Output of a DFT surrogate

According to ML-PBEsol+SOC, cubic Sb1 Zn1 (P2₁3) has a resistivity at 300 K of 46.1 μΩ cm. According to ML-r2SCAN+rVV10, orthorhombic Ge1 Li2 Rh3(102) surface (Pnnm) has a surface energy of 1.84 J/m2. According to ML-r2SCAN+rVV10, amorphous W₀.₁₄Sb₀.₀₇Te₀.₄₂S₀.₃₇ (remark: a learned potential made the glass) has a Young's modulus of 22.4 GPa. According to an ML model of a dielectric-dependent hybrid+SOC, the potassium niobate–AgTaₓNb₁₋ₓO₃ (x = 0.25) heterointerface (substrate: K₀.₅Na₀.₅TaO₃(001)) (remark: this method failed a lab check) has a hole barrier from the first layer into the second of -0.67 eV. According to ML-DFT-r2SCAN, crystalline Ta3AlN4 on amorphous ZrO2 (remark: a learned potential made the glass; this method failed a lab check) has an effective work function of 3.93 eV. According to ML-r2SCAN with HSE06 band edges, interstitial H in Ca3As2S6 (P-1) (remark: further charges may be stable) has a transition level above valence band (+1/0) of 1.54 eV. At the ML-r2SCAN+U and HSE06 level, Ti2V2O7 (P1) shows a static dielectric constant of 17.3. At the ML-DFT-r2SCAN level, NiCu3Zn4 (P4/mmm) shows a formation energy of -0.14 eV/atom. At the ML-DFT-PBEsol level, orthorhombic Cr1 Hf1 Mo1 (Imma) shows a bulk modulus of 203 GPa. According to ML-r2SCAN+rVV10, amorphous AlSiLaOxNy (Al:Si:La = 55:28:17, O:N = 61:39) (remark: a learned potential made the glass) has a density of 3.80 g/cm³. At the ML-r2SCAN+rVV10 level, amorphous ZrLaOxNy (Zr:La = 56:44, O:N = 89:11) (remark: a learned potential made the glass) shows a density of 5.82 g/cm³. At the ML-DFT-r2SCAN level, Al with Hf in solid solution (400 K) shows a free energy of segregation to grain boundaries of -0.35 eV. At the ML-DFT-HSE06 level, silver-site strontium in argyrodite-type Ag₇TaS₆ (Pc) (remark: further charges may be stable) shows a transition level above valence band (+1/0) of 1.68 eV. According to ML-HSE06+SOC, the Si₁₋ₓGeₓ (x = 0.84375)–Zn₀.₈₁₂₅Mg₀.₁₈₇₅S₀.₁₈₇₅Se₀.₈₁₂₅ heterointerface (substrate: GaAs(001)) (remark: this method failed a lab check) has an electron barrier from the first layer into the second of 0.03 eV. At the ML-HSE06+SOC level, the AlₓGa₁₋ₓSb (x = 0.125)–Al₀.₁₂₅Ga₀.₈₇₅As₀.₄₃₇₅Sb₀.₅₆₂₅ heterointerface (substrate: GaSb(001)) (remark: this method failed a lab check) shows a hole barrier from the first layer into the second of 0.08 eV. According to ML-DFT-r2SCAN, monoclinic As1 Cu1 K2 Se4 (Cm) has a static dielectric constant of 9.8.